Rough figures, taken from calculations and perturbed at random

[approximate r2SCAN] ZnSe, 0 state of Sn on Zn moving with a neighbouring V_Zn, zinc-blende: hopping barrier for long-range diffusion (in all three dimensions) = 1.33 eV
[approximate r2SCAN] ZrO2, interstitial K with charge +1, monoclinic: migration barrier (along [0 1 0]) = 2.35 eV